# A fitted model's guesses for materials that may not exist (not simulated directly)

We ran ML-hybrid DFT (HSE06) on Gd2 Hf1 O8 U1 [R-3m, no. 166] and found that its electronic part of the relative permittivity (εel) is 4.79.
When Ba1 Cu1 O7 P2 [P-1, no. 2] is calculated with ML-r²SCAN and HSE06, the electronic part of the relative permittivity (εel) is 2.85.
We ran ML-DFT (r2SCAN) on Br6 Cs2 Sn1 [Fm-3m, no. 225] and found that its optical dielectric constant calculated with r2SCAN is 3.31.
We ran ML-DFT (r2SCAN) on LiClO4 [Cmmm] and found that its electronic part of the relative permittivity (εel) is 2.46.
We ran ML-r²SCAN+U and HSE06 on MnSO3 [P21/c] and found that its electronic part of the relative permittivity (εel) is 2.86.
When Au4 Ca1 S6 V2 [C2, no. 5] is calculated with ML-hybrid DFT (HSE06), the electronic part of the relative permittivity (εel) is 7.90.
We ran ML-DFT (r2SCAN) on Bi1 Ir1 Sb1 [P21/c, no. 14] and found that its optical dielectric constant calculated with r2SCAN is 27.4.
We ran ML-hybrid DFT (HSE06) on KY2NbO6 [C2/m] and found that its electronic part of the relative permittivity (εel) is 3.46.